compound  symmetry  method  Pugh's ratio B/G
B₃Ca₂Ni₄Pt₁₈  I4mm, #107  ML-r2SCAN meta-GGA  3.0
AlPt₅Sc₄  P4/mmm, #123  ML-r2SCAN meta-GGA  3.4
Rb₄S₁₀U₃  I4/mmm, #139  ML-r²SCAN+rVV10  2.2
Al₈CuZr₃  R3m, #160  ML-r2SCAN meta-GGA  1.4
GaMg₄Y  P6̄2m, #189  ML-r2SCAN meta-GGA  1.9
Nd5Ge2Te2  Cmce  ML-r2SCAN meta-GGA  1.9
AuSb₅Sr₈  I4̄, #82  ML-r²SCAN+rVV10  1.7
ScPd4Au4  I4/mmm  ML-r2SCAN meta-GGA  3.3